Estimates for ideal, clean interfaces

Task: estimate the estimated r²SCAN+rVV10 result for an orthorhombic RuB₂(110)/orthorhombic Ti₆Ge₅(010) junction.
Answer: work of separation 3.37 J/m^2

Task: estimate the estimated r²SCAN+rVV10 result for a tetragonal Nb₃Si₂(100)/tetragonal HgCdTe₂(100) [zincblende (110)] junction (remark: this method failed a lab check: work of separation).
Answer: work of separation 2.02 J/m^2

Task: estimate the estimated r²SCAN+rVV10 result for Pm-3m YAg(111) on F-43m AlP(111)A (remark: this method failed a lab check: work of separation).
Answer: work of separation 2.2 J/m^2

Task: estimate the estimated r²SCAN+rVV10 result for Im-3m Cs(100) on Fm-3m MgSe(100) (remark: this method failed a lab check: work of separation).
Answer: work of separation 0.49 J/m^2

Task: estimate the estimated r²SCAN+rVV10 result for a cubic TiW(100) [bcc (100)]/rhombohedral GeTe(112̄0) junction (remark: this method failed a lab check: work of separation).
Answer: work of separation 2.97 J/m^2

Task: estimate the estimated r²SCAN+rVV10 result for Cmcm SrSn(001) on P-3m1 AgScSe2(10-10) (remark: this method failed a lab check: work of separation).
Answer: work of separation 1.01 J/m^2

Q: What does estimated r²SCAN+rVV10 give for a cubic NiMnSb(110)/orthorhombic LaScO₃(100) junction (remark: this method failed a lab check: work of separation)?
A: The work of separation is 1.91 J/m^2.

Task: estimate the estimated r²SCAN+rVV10 result for a fcc Co(111)/cubic InSb(111)B junction (remark: this method failed a lab check: work of separation).
Answer: work of separation 2.32 J/m^2

Task: estimate the estimated r²SCAN+rVV10 result for a β′-NbRu(101)/tetragonal TiGa₃(001) junction.
Answer: work of separation 3.85 J/m^2

Q: What does estimated r²SCAN+rVV10 give for a hexagonal Co(101̄0)/fcc Al(111) junction?
A: The work of separation is 3.81 J/m^2.

Task: estimate the estimated r²SCAN+rVV10 result for a C15 YNi₂(111)/cubic ThN(100) junction.
Answer: work of separation 2.26 J/m^2

Task: estimate the estimated r²SCAN+rVV10 result for a monoclinic PbTi₃O₇(100)/cubic PbSe(110) junction.
Answer: work of separation 0.58 J/m^2

Task: estimate the estimated r²SCAN+rVV10 result for a cubic SrS(100)/cubic CsCl(110) junction.
Answer: work of separation 0.28 J/m^2

Q: What does estimated r²SCAN+rVV10 give for the PbWO₄(101)–K(110) interface (remark: this method failed a lab check: a work of adhesion's change between two substrates)?
A: The work of separation is 0.76 J/m^2.

Task: estimate the estimated r²SCAN+rVV10 result for a rhombohedral InSe(0001)/trigonal Sm₂O₂S(0001) junction.
Answer: work of separation 0.41 J/m^2

Q: What does estimated r²SCAN+rVV10 give for the NbN(001)–Pt₃Sn(111) interface (remark: this method has passed no lab check, and failed one on pairs that react)?
A: The work of separation is 2.41 J/m^2.

Task: estimate the estimated r²SCAN+rVV10 result for a trigonal PtSe₂(0001)/monoclinic SrNb₂O₆(011) junction (remark: this method failed a lab check: work of separation).
Answer: work of separation 0.34 J/m^2

Q: What does estimated r²SCAN+rVV10 give for a C15 YNi₂(110)/cubic BaNbO₃(111) junction?
A: The work of separation is 2.84 J/m^2.

Q: What does estimated r²SCAN+rVV10 give for a cubic Ge(110)/tetragonal Ba₂ZrO₄(001) junction?
A: The work of separation is 0.64 J/m^2.

Q: What does estimated r²SCAN+rVV10 give for a L21 Co₂FeAl(111)/β′-TaRu(101) junction?
A: The work of separation is 4.49 J/m^2.

Q: What does estimated r²SCAN+rVV10 give for a rhombohedral CdCN₂(011̄2)/tetragonal PbClF(001) junction?
A: The work of separation is 0.34 J/m^2.

Q: What does estimated r²SCAN+rVV10 give for a rhombohedral Bi₂GeTe₄(0001)/trigonal BaMg₂Bi₂(0001) junction?
A: The work of separation is 0.37 J/m^2.

Task: estimate the estimated r²SCAN+rVV10 result for a hexagonal Tb(101̄0)/cubic LuMg(100) junction.
Answer: work of separation 2.13 J/m^2

Q: What does estimated r²SCAN+rVV10 give for a rhombohedral Ba₂NF(0001)/rhombohedral RbHoO₂(101̄4) junction?
A: The work of separation is 0.6 J/m^2.

Task: estimate the estimated r²SCAN+rVV10 result for I4/mmm NbGa3(001) on Fm-3m NbC(100).
Answer: work of separation 2.29 J/m^2

Q: What does estimated r²SCAN+rVV10 give for a tetragonal Nb₅Se₄(100)/cubic HfN(100) junction?
A: The work of separation is 0.89 J/m^2.

Q: What does estimated r²SCAN+rVV10 give for the Ti-terminated Ti₅Si₃(0001)–CuPd(110) interface (remark: this method has passed no lab check, and failed one on pairs that react)?
A: The work of separation is 3.97 J/m^2.

Task: estimate the estimated r²SCAN+rVV10 result for I4/mcm Zr2Ni(211) on P63/mmc ZrNi3(10-11).
Answer: work of separation 4.55 J/m^2

Task: estimate the estimated r²SCAN+rVV10 result for an orthorhombic Ba₂ZnBi₂(110)/tetragonal Ba₂ZnN₂(110) junction.
Answer: work of separation 0.63 J/m^2

Task: estimate the estimated r²SCAN+rVV10 result for a tetragonal CuAl₂(211)/tetragonal Ta₂Ni(101) junction.
Answer: work of separation 4.38 J/m^2

Task: estimate the estimated r²SCAN+rVV10 result for Fm-3m Pb(110) on Ibam Ba2ZnSb2(010) (remark: this method failed a lab check: work of separation).
Answer: work of separation 0.69 J/m^2

Q: What does estimated r²SCAN+rVV10 give for an InSe(0001) (P6̄m2)/cubic Ar(111) junction?
A: The work of separation is 0.13 J/m^2.